Q: What does ML-r2SCAN+rVV10 give for amorphous Ta92C8 (density 2.656 g/cm³) (remark: a learned potential made the glass)?
A: The Young's modulus (Y) is 196 GPa.

Task: estimate the ML-r2SCAN+U result for SrGd2O4(10-1) surface [C2/c].
Answer: VBM depth below vacuum 4.77 eV